Estimated by a model fitted to DFT

Q: What does surrogate HSE give for an Al_{W}-Ca_{W} pair in 2H-tungsten diselenide (space group No. 194) (remark: shallow levels aren't counted)?
A: The transition level below conduction band (-1/-2) is 0.72 eV.

Q: What does estimated HSE give for a Mn_{Zn}-H_{i} pair in wurtzite zinc oxide (remark: shallow levels aren't counted)?
A: The transition level above valence band (+2/+1) is 0.36 eV.

Q: What does ML-HSE give for a W_{Al}-Vac_{Al} pair in sapphire (alumina) (remark: shallow levels aren't counted)?
A: The transition level above valence band (+1/0) is 1.07 eV.

Q: What does estimated r²SCAN give for Hf_{i} diffusion in ordered In0.5Ga0.5As (space group No. 115) (ordered zinc-blende, charge state +2)?
A: The migration barrier is 1.29 eV.

Task: estimate the surrogate HSE result for an Ag_{Si}-Bi_{Si} pair in silicon-I (remark: shallow levels aren't counted).
Answer: transition level below conduction band (+1/0) 0.81 eV

Q: What does ML-HSE give for a Sr_{La}-Ni_{i} pair in hexagonal lanthanum oxide?
A: The binding energy (positive if they attract) (Sr_La(-1) + Ni_i(-2) → Sr_La–Ni_i(-3)) is 0.03 eV.

Q: What does ML-HSE give for Lu on Hf's site next to Lu on Hf's site in HfO2 (space group Pca21)?
A: The binding energy (positive if they attract) (Lu_Hf(+1) + Lu_Hf(+1) → Lu_Hf–Lu_Hf(+2)) is 0.69 eV.

Task: estimate the ML-r²SCAN result for Ta_{i} diffusion in gallium oxide (space group No. 12) (β-phase, charge state +2).
Answer: migration barrier 1.22 eV

Task: estimate the ML-HSE result for a Lu_{Ga}-Si_{As} pair in ZB gallium arsenide.
Answer: binding energy (positive if they attract) (between neutral defects) 0.09 eV

Task: estimate the ML-predicted r²SCAN result for Cr_{i} diffusion in silicon nitride (space group No. 176) (β-phase, charge state +3).
Answer: migration barrier 0.51 eV

Q: What does ML-HSE give for a Be_{C}-O_{i} pair in 4H-silicon carbide?
A: The binding energy (positive if they attract) (Be_C(-1) + O_i(0) → Be_C–O_i(-1)) is 1.68 eV.

Q: What does ML-HSE give for a Hf_{Al}-Re_{Al} pair in zincblende aluminum arsenide (space group No. 216)?
A: The binding energy (positive if they attract) (between neutral defects) is 0.61 eV.

Task: estimate the ML-estimated HSE result for a C_{Ti}-Mo_{Ti} pair in rutile (titanium dioxide).
Answer: binding energy (positive if they attract) (C_Ti(0) + Mo_Ti(+1) → C_Ti–Mo_Ti(+1)) 0.33 eV

Q: What does ML-estimated HSE give for C on O's site next to a vacancy of Si in alpha-quartz SiO2 (space group P3221)?
A: The binding energy (positive if they attract) (C_O(0) + v_Si(0) → C_O–v_Si(0)) is 6.77 eV.

Q: What does surrogate HSE give for an Al_{Si}-Zn_{Si} pair in zircon-type ZrSiO4?
A: The binding energy (positive if they attract) (between neutral defects) is 0.68 eV.

Task: estimate the ML-predicted HSE result for a P_{Ge}-Cl_{i} pair in diamond-cubic germanium (remark: shallow levels aren't counted).
Answer: transition level above valence band (+2/+1) 0.27 eV

Task: estimate the ML-estimated r²SCAN result for Ta_{i} diffusion in IGZO (space group No. 10) (ordered crystalline, charge state +4).
Answer: migration barrier 1.43 eV

Task: estimate the estimated HSE result for a H_{i}-K_{i} pair in molybdenite (molybdenum disulfide) (space group No. 194) (remark: shallow levels aren't counted).
Answer: transition level above valence band (+2/0) 0.56 eV

Task: estimate the ML-estimated HSE result for a K_{Si}-C_{i} pair in hafnium silicate (space group No. 141) (remark: shallow levels aren't counted).
Answer: transition level below conduction band (+1/-1) 4.17 eV

Q: What does ML-estimated HSE give for an As_{Ge}-Sr_{Ge} pair in rutile germanium dioxide (space group No. 136) (remark: shallow levels aren't counted)?
A: The transition level above valence band (+1/0) is 0.79 eV.

Task: estimate the estimated HSE result for a Ga_{Al}-W_{Al} pair in wurtzite aluminum nitride (space group No. 186).
Answer: binding energy (positive if they attract) (Ga_Al(0) + W_Al(0) → Ga_Al–W_Al(0)) -0.02 eV

Task: estimate the surrogate HSE result for a Li_{Hf}-Zn_{Zr} pair in ordered Hf0.5Zr0.5O2 (space group No. 7) (an ordered alloy).
Answer: binding energy (positive if they attract) (Li_Hf(+1) + Zn_Zr(0) → Li_Hf–Zn_Zr(+1)) 1.41 eV

Task: estimate the ML-HSE result for a vacant selenium site neighboring a boron-for-zinc substitution in zinc-blende ZnSe.
Answer: binding energy (positive if they attract) (B_Zn(+1) + v_Se(0) → B_Zn–v_Se(+1)) 0.39 eV

Q: What does surrogate HSE give for a Si_{F}-Ti_{Ca} pair in fluorite calcium fluoride?
A: The binding energy (positive if they attract) (Si_F(+1) + Ti_Ca(+2) → Si_F–Ti_Ca(+3)) is 1.28 eV.